Machine-learning estimates, not calculations

* beta-gallium oxide, beryllium–arsenic complex (BeGa–AsGa): ML-predicted DFT-HSE06 E_b for Fermi level at the host's own trapped hole's level (energy released on pairing) -0.29 eV
* germanium, carbon–bismuth complex (C_i–Bi_Ge): ML-DFT-HSE06 E_b for E_F at midgap (energy released on pairing) 0.36 eV
* diamond cubic Si (Fd-3m), Al on Si's site next to Ga on Si's site: surrogate DFT-HSE06 E_b for (Al_Si-Ga_Si)^{2-} formed from Al_Si^{-} + Ga_Si^{-} (energy released on pairing) -0.67 eV
* gallium nitride, calcium–arsenic complex (CaGa–AsGa): ML-DFT-HSE06 E_b for (As_Ga-Ca_Ga)^{+} formed from As_Ga^{2+} + Ca_Ga^{-} (energy released on pairing) 1.21 eV